{"compound": "Ag2CsKCl4", "space_group": "P-62c", "method": "ML-r²SCAN + spin-orbit coupling", "valence-band spin splitting [meV]": 0.00}
{"compound": "Ga8Ni3Y3", "space_group": "C2/m", "method": "ML-DFT (r2SCAN)", "mean imaginary part of the interband dielectric function from 800 to 2500 nm": 42.2}
{"compound": "FeNbO4", "space_group": "C2/c", "system": "Ta on Nb's site", "method": "ML-r²SCAN with HSE06 band edges", "remark": "further charges may be stable", "donor level (+1/0) below E_c [eV]": 3.20}
{"compound": "AlSb0.6875As0.3125/Ga0.625Al0.375Sb heterostructure on In0.375Al0.625As(110)", "method": "ML-HSE06 + spin-orbit coupling", "estimated bandgap of AlAs0.3125Sb0.6875 [eV]": 1.08}